# Values estimated by a neural network

[ML-r2SCAN+rVV10 with HSE06 band edges] Fm-3m KCl(100) on F-43m SiGe(110): hole barrier from the film into the substrate = -3.1 eV
[ML-r²SCAN] Ca2La3Pd2 (C2/m): estimated VBM–CBM gap = 0.0 eV
[ML-r²SCAN] LiYbO2 (P21/c), (11-1) surface: ionization potential = 4.4 eV
[ML-HSE06 + SOC] CdMgSe (Cd content 25%)–In0.9375Al0.0625As0.5P0.5 heterointerface grown on GaAs(001) (remark: this method failed a lab check): hole barrier from the first layer into the second layer = -1.3 eV
[ML-r2SCAN+rVV10] monolayer MoTe2 on NbSe2: ideal work of separation (unrelaxed) = 0.3 J m-2
[an ML model of the study of adsorption in HSE06 (starting from r2SCAN+rVV10's structures)] Na5Mg7Ge15P3 (#9), (110)-oriented surface: HSE06 adsorption energy of CO = -0.5 eV
[ML-r2SCAN with HSE06's shift] amorphous Si40Co24P22Nb14 oxide (remark: a learned potential made the glass; this method failed a lab check): estimated Tauc gap = 4.5 eV
[an ML model of a learned potential] gallium-silicon-arsenic-sulfur glass (17 at.% Ga, 24 at.% Si, 36 at.% As and 23 at.% S): ρ_mass = 3.7 g/cc
[ML-r²SCAN] Sc3RuC4/InAlAs2 (001): interface energy E_int = -0.2 J m-2
[ML-r2SCAN with HSE06 band edges] AuCu on Ge(110) (remark: this method failed a lab check): electron injection barrier = 0.6 eV
[ML-HSE06] Ta2Ge3Se8 (Pbam), N on Se's site (remark: further charges may be stable): donor level (+/0) above Ev = 0.1 eV
[an ML model of a dielectric-dependent hybrid + SOC] β-(Al0.75In0.25)2O3–β-(In0.125Ga0.875)2O3 heterointerface grown on β-AlGaO3(001) (remark: this method failed a lab check): electron barrier from the first layer into the second layer = -1.0 eV
[ML-r²SCAN] Ta impurity in Pd at T = 550 K: Gibbs free energy of grain boundary segregation = -0.1 eV
[an ML model of a dielectric-dependent hybrid + SOC] β-Ga2O3–β-(Al0.75Ga0.25)2O3 heterointerface grown on β-Ga2O3(010) (remark: this method failed a lab check): electron barrier from the first layer into the second layer = 1.5 eV
[ML-HSE06 + SOC] InAlP (In content 81.25%)–HgZnSe (Hg content 6.25%) heterointerface grown on CdS(001) (remark: this method failed a lab check): electron barrier from the first layer into the second layer = -0.1 eV
[ML-r2SCAN+rVV10] YAg (110)/trigonal Si3N4 (10-10) (remark: this method failed a lab check): interface separation energy = 3.2 J m-2
[an ML model of a dielectric-dependent hybrid + SOC] Ba0.5Pb0.5TiO3–La0.5Y0.5ScO3 heterointerface grown on SrTiO3(001) (remark: this method failed a lab check): electron barrier from the first layer into the second layer = 2.9 eV
[ML-r²SCAN] Mg18Ga2CuBi6Rh4 (#156): intrinsic resistivity at 300 K = 50 μΩ-cm
[ML-r2SCAN+rVV10] AlInN2 (010) [wurtzite (10-10)]/Ca4Sb2O (001) (remark: this method failed a lab check): interface separation energy = 1.3 J m-2
[ML-r2SCAN+rVV10 with HSE06 band edges] Mo(110) on YPO4(100) (zircon structure): electron injection barrier = 3.3 eV
[ML-r2SCAN with HSE06 band edges] NbCo2/ZnO (000-1) (remark: this method failed a lab check): electron injection barrier = 0.2 eV
[ML-r²SCAN] Ga4AuIn (#15): E_f = 0.0 eV/atom
[ML-r²SCAN] Sc2Co (C2/m): plasma energy = 1.9 eV
[ML-r²SCAN] dipotassium trimolybdate (#15), neutral oxygen monovacancy, O-rich regime: energy of formation = 3.5 eV
[ML-r²SCAN] Sr5Eu2Mn3P3F11 (#217), neutral manganese monovacancy, Mn-rich regime: energy of formation = 0.6 eV
[an ML model of a dielectric-dependent hybrid + SOC] β-Ga2O3/β-Al1.5Ga0.5O3 on β-Ga2O3(001) (remark: this method failed a lab check): hole barrier from the first layer into the second layer = 0.3 eV
[ML-HSE06] MgZrAg6 (#10): estimated VBM–CBM gap = 0.0 eV
[ML-HSE06] K3Au3Bi2 (#166): estimated VBM–CBM gap = 1.2 eV
[ML-r2SCAN+rVV10] KSi30MoTe8Se24 (#8): modulus of elasticity in shear = 18 GPa
[ML-r²SCAN] ScAl12Ru4Pt7 (#123): bulk modulus K = 194 GPa
[ML-r²SCAN] ZrNiGe (#62) (remark: without LO-TO splitting): highest optical phonon frequency at Γ = 278 cm^-1
[ML-r²SCAN] La3CSb (Cmcm), neutral Sb vacancy, Sb-rich: energy of formation = 4.0 eV